Surrogate-model predictions

Calculations on the (Ca_{Hf}–Y_{Hf}) defect complex in o-HfO2 [Pca2_1] with ML-predicted DFT-HSE06 (remark: shallow levels aren't counted) yield a (0/-) charge transition level above the VBM of 0.89 eV. Calculations on the (Pd_{Si}–Sc_{Si}) defect complex in 4H-SiC with ML-estimated DFT-HSE06 (remark: shallow levels aren't counted) yield a (+/0) charge transition level above the VBM of 0.22 eV.